Surrogate-model predictions

When a complex of Ti at the W position and Na at the W position (TiW–NaW) in 2H-tungsten(IV) selenide (#194) is calculated with ML-HSE06 (remark: shallow levels aren't counted), the E_CBM - E(−/2−) is 0.63 eV.
We ran estimated HSE06 on a complex of an interstitial Cl atom and an interstitial Cl atom (Cl_i–Cl_i) in 4H-carborundum and found that its Eb for (Cl_i-Cl_i)^{2-} formed from Cl_i^{-} + Cl_i^{-} (positive means attraction) is 0.39 eV.
We ran surrogate HSE06 on a complex of an interstitial N atom and Ag at the Al position (N_i–Ag_Al) in theta-aluminium oxide (#12) and found that its Eb for Fermi energy at the valence band edge (positive means attraction) is 0.48 eV.
We ran ML-HSE06 on a complex of Sr at the Hf position and Si at the O position (SrHf–SiO) in monoclinic hafnium dioxide (#14) and found that its Eb for neutral pair from neutral constituents (positive means attraction) is 5.22 eV.
When Fe on Ti's site next to interstitial Cu in tetragonal SrTiO3 (I4/mcm) is calculated with ML-estimated HSE06 (remark: shallow levels aren't counted), the E(2+/+) - E_VBM is 0.75 eV.
When a complex of an interstitial Cu atom and substitutional Au (Cu_i–Au_Si) in elemental silicon is calculated with ML-estimated HSE06, the Eb for (Au_Si-Cu_i)^{0} formed from Au_Si^{-} + Cu_i^{+} (positive means attraction) is 0.87 eV.
We ran estimated HSE06 on a complex of an interstitial Fe atom and substitutional Mg (Fe_i–Mg_C) in cubic diamond (carbon) (remark: shallow levels aren't counted) and found that its E(0/−) - E_VBM is 3.44 eV.
We ran surrogate HSE06 on a complex of Sc at the Zn position and Re at the Zn position (ScZn–ReZn) in indium gallium zinc oxide (#10) (long-range-ordered alloy) and found that its Eb for neutral pair from neutral constituents (positive means attraction) is -0.13 eV.